Y₇ZrSi₈O₂₈ (P1) / ML-r2SCAN / shear modulus of elasticity 62 GPa